Neural-network predictions for materials that may not exist:

At the ML-r²SCAN+rVV10 level, the (021) orthorhombic Br1 Cs1 I2 surface [#62] shows a valence band maximum below the vacuum level of 5.97 eV.
According to ML-r2SCAN meta-GGA, ThAs2O7 [Pca21] has an E$_{form}$ of -2.19 eV/atom.
At the ML-r²SCAN+rVV10 with HSE06 band edges level, Sc$_{2}$O$_{3}$(110) [Ia$\bar{3}$] grown on SiO$_{2}$(10$\bar{1}$0) [P3$_{2}$21] shows a valence band lineup (Sc$_{2}$O$_{3}$ measured from SiO$_{2}$) of 0.74 eV.
At the ML-r²SCAN+rVV10 with HSE06 band edges level, P4/nmm LaOF(001) on P-4m2 AlInAs2(001) [zincblende (100)] shows a valence band lineup (LaOF measured from AlInAs$_{2}$) of -2.64 eV.
According to ML-r2SCAN meta-GGA, Nd2CuRuO6 [P21/c] has a hole effective mass m$_{h}$* of 2.79 m_e.
At the ML-DFT (PBEsol) level, the (211) cubic Ni3 Pd1 surface [#221] shows a work function φ of 4.78 eV.
According to ML-HSE06 with spin–orbit coupling, the CdTe–GaSb heterointerface on a (001) MgTe substrate (remark: this method failed a lab check) has a valence band lineup (CdTe measured from GaSb) of -0.80 eV.
At the ML-r2SCAN meta-GGA level, the amorphous HfSiO$_{4}$–Cu$_{3}$Lu interface (remark: a learned potential made the glass) shows a work of separation with slabs frozen at the interface geometry of 1.92 J/m2.
According to ML-HSE06 hybrid DFT, non-crystalline gallium-silicon-selenium-sulfur (18 at.% Ga, 8 at.% Si, 60 at.% Se and 14 at.% S) (remark: a learned potential made the glass) has an estimated E$_{g}$ excluding tail states of 2.20 eV.
According to ML-r²SCAN+rVV10 with HSE06 band edges, YF$_{3}$(010) [Pnma] with a Hf$_{3}$Ge(110) [P4$_{2}$/n] overlayer (remark: this method failed a lab check) has a barrier height Φ$_{Bn}$ of 2.76 eV.
At the ML-r²SCAN+rVV10 level, amorphous Sn42Ga32Hf26 oxide (remark: a learned potential made the glass) shows a dens. of 7.01 g cm⁻³.
According to ML-r²SCAN+U, NdCrO3 [Pnma] has a hole effective mass m$_{h}$* of 4.3 m_e.
At the ML-r²SCAN+rVV10 level, the (001) monoclinic As4 Ga2 Sr3 surface [#15] (from the bulk band edges) shows a valence band maximum below the vacuum level of 3.65 eV.
According to ML-r²SCAN+rVV10 with HSE06 band edges, a Ra$_{Ba}$ center in orthorhombic As2 Ba2 Mg1 [#36] (remark: further charges may be stable) has an acceptor ionization energy (0/-) of 1.74 eV.
According to an ML model of the study of adsorption in HSE06+D4 (starting from r²SCAN's structures), the (10$\bar{1}$1) hexagonal Cu2 Zn1 surface [#180] has a ΔE$_{ads}$ of H (HSE06-D4) of -0.28 eV.
According to ML-r²SCAN and PBEsol+U, tetragonal Ca1 Cu2 S4 Sn1 [#121] has a static ε$_{r}$ of 11.1.